Task: estimate the ML-r2SCAN result for Ag₄Au₅ (Immm).
Answer: rms band velocity at the Fermi level 12.4 ×10⁵ m/s